Estimated by a model fitted to DFT

formula	symmetry	case	theory	result
4H-SiC	-	Ga_C-P_C pair	ML-HSE06	binding energy associated with Ga_C(0) + P_C(+1) → Ga_C–P_C(+1) 0.11 eV
α-Al2O3	-	Cu occupying one Al site and substitutional F on the O site side by side	ML-estimated HSE06	binding energy evaluated at the valence band's top -0.2 eV
monoclinic HfO2	-	single Al atom replacing Hf adjacent to O at an interstitial site	ML-HSE06	binding energy evaluated at the conduction band's bottom 0.03 eV
HfZrO4	Pc	Ga_Hf-In_Hf complex, an ordered alloy	ML-predicted HSE06	pair binding energy (Ga_Hf(+1) + In_Hf(0) → Ga_Hf–In_Hf(+1)) 0.87 eV
α-quartz SiO2	P3221	P on O's site next to interstitial Fe	surrogate HSE06	binding energy (positive if they attract) (P_O(-1) + Fe_i(0) → P_O–Fe_i(-1)) 0.73 eV
β-Ga2O3	-	O interstitial beside a Cu_i interstitial	ML-estimated HSE06	binding energy of the +2 complex 0.26 eV
rock-salt MgO	-	complex of As on the O site and a Ga atom occupying a Mg site	ML-predicted HSE06	binding energy (positive if they attract) (between neutral defects) 4.21 eV
diamond cubic Si	Fd$\bar{3}$m, cubic	vanadium interstitial defect neighboring a substitutional Sn atom	estimated HSE	binding energy (positive if they attract) (Sn_Si(0) + vanadium_i(+2) → Sn_Si–vanadium_i(+2)) 0.13 eV
zinc-blende SiGe	F-43m	nearest-neighbour pair of a single N atom replacing Ge and O at a site normally held by Ge, an ordered alloy	estimated HSE06	binding energy in the neutral charge state 1.09 eV
cubic Y2O3	Ia-3	Be on Y's site next to interstitial N	surrogate HSE06	binding energy of the -3 complex 0.12 eV
bulk hexagonal BN	-	interstitial lithium beside an oxygen atom occupying a nitrogen site	ML-predicted HSE06	binding energy evaluated at mid-gap -1.74 eV
cubic InP	F-43m	As_P-Fe_In complex	ML-predicted HSE06	energy released by the reaction As_P(0) + Fe_In(-1) → As_P–Fe_In(-1) 0.17 eV
anatase TiO2	-	complex of an extra, interstitial Cr atom and a K_i interstitial	estimated HSE06	binding energy with pair and constituents neutral 0.12 eV
w-AlN	-	Sc_Al-Na_i pair	ML-estimated HSE06	binding energy (positive if they attract) (between neutral defects) 0.37 eV
ZrSiO4	I41/amd	single Ti atom replacing Zr with one S atom in place of a host O atom as its nearest neighbour	ML-predicted HSE06	binding energy for S_O(+2) + Ti_Zr(0) → S_O–Ti_Zr(+2) 0.69 eV
crystalline InGaZnO4, with Ga and Zn ordered in rows	-	complex of Ge substituting for Ga and Y substituting for Zn at nearest-neighbour separation	ML-HSE06	binding energy (positive if they attract) (between neutral defects) -0.25 eV
zinc-blende GaAs	F-43m	C on the As site next to interstitial H	ML-predicted HSE06	binding energy (positive if they attract) (C_As(-1) + H_i(+1) → C_As–H_i(0)) 1.36 eV
2H-MoS2	P63/mmc	Mg_Mo-Zn_Mo complex	ML-HSE06	binding energy (positive if they attract) (Mg_Mo(-1) + Zn_Mo(-1) → Mg_Mo–Zn_Mo(-2)) 0.77 eV
cubic In2O3	-	Ca substituting for In paired with a Cr_i interstitial	surrogate HSE06	binding energy (positive if they attract) (Fermi level at mid-gap) 1.68 eV
zinc-blende GaP	-	substitutional Hf on the Ga sublattice beside B replacing a Ga atom	surrogate HSE06	binding energy evaluated at the conduction band's bottom 0.06 eV
rhombohedral LaAlO3	-	nearest-neighbour pair of the Cu interstitial and the Li_i defect	estimated HSE06	binding energy for E_F pinned at the valence band's top -0.22 eV
zincite (ZnO)	-	substitutional Ge on the Zn site adjacent to Ge on the Zn sublattice	ML-HSE06	binding energy at E_F = the valence band's top -1.64 eV